{"formula": "NiHf4N2", "sg": "Cmcm, orthorhombic", "xc": "ML-r2SCAN meta-GGA", "density [g/cm³]": 13.3}
{"formula": "Hf2Al", "sg": "P-3m1", "xc": "ML-r2SCAN meta-GGA", "states at Fermi level with spin-orbit coupling [per eV per atom]": 0.75}